Estimates for ideal, clean interfaces

Crystal	Method	Remark	W_sep [J m-2]
Pd₃B (001) (Pnma) on NdAlO₃ (10-14) (R-3c)	surrogate r2SCAN+rVV10	this method failed a lab check: work of separation	1.59
P21/m Ir4Si5(001) on P63/mmc Ti2AlC(0001)	surrogate r2SCAN+rVV10	-	4.62
Y₄C₅ (100) (Pbam) on RbLuSe₂ (0001) (R-3m)	surrogate r2SCAN+rVV10	this method failed a lab check: work of separation	0.24
Re (0001) deposited on YPO₄ (100)	surrogate r2SCAN+rVV10	this method failed a lab check: a work of adhesion's change between two substrates	0.87
Im-3m Li(100) on P63/mmc Ti(0001)	surrogate r2SCAN+rVV10	-	1.82
P63mc CuI(11-20) on C2/c Ta2O5(111)	surrogate r2SCAN+rVV10	-	0.37
Ba (110) deposited on NbSi₂ (11−21)	surrogate r2SCAN+rVV10	this method has passed no lab check, and failed one on pairs that react	1.85
HoTl (100) (Pm-3m) on SrNb₄O₆ (001) (P4/mmm)	surrogate r2SCAN+rVV10	-	2.49
HoHg (100) (Pm-3m) on CoCr₂O₄ (100) (Fd-3m)	surrogate r2SCAN+rVV10	this method failed a lab check: work of separation	4.21
Ti₃AlC₂ (0001) (P6₃/mmc) on HfSiO₄ (101) (I4₁/amd)	surrogate r2SCAN+rVV10	this method failed a lab check: work of separation	2.1
CeO₂ (111) (Fm-3m) on Sr₃SiO (100) (Pnma)	surrogate r2SCAN+rVV10	-	1.29
RbSmO₂ (0001) (R-3m) on Sb₂Te₃ (0001) (R-3m)	surrogate r2SCAN+rVV10	-	0.32
TiAl₃ (112) (I4/mmm) on Ni₂Si (001) (Pnma)	surrogate r2SCAN+rVV10	-	3.54
CuAu (101) deposited on Ti-terminated Ti₅Si₃ (10−11)	surrogate r2SCAN+rVV10	this method has passed no lab check, and failed one on pairs that react	3.29
ScB₁₂ (100) (Fm-3m) on K₃OI (100) (Pm-3m)	surrogate r2SCAN+rVV10	this method failed a lab check: work of separation	2.32
Fe (110) deposited on MgTiO₃ (10−14)	surrogate r2SCAN+rVV10	this method failed a lab check: a work of adhesion's change between two substrates	1.74